Estimates from a network trained on simulations (not first-principles results).

We ran ML-HSE06 on Cl on O's site in BaY2O4 (Pnma) (remark: further charges may be stable) and found that its E(+1/0) - E_VBM is 4.83 eV.
We ran ML-HSE06 on a learned potential's paths on Al migration by the interstitial mechanism in CdGaAlSiAs4 (Pc) (charge: 1, path: the easiest) and found that its diffusion energy barrier is 0.86 eV.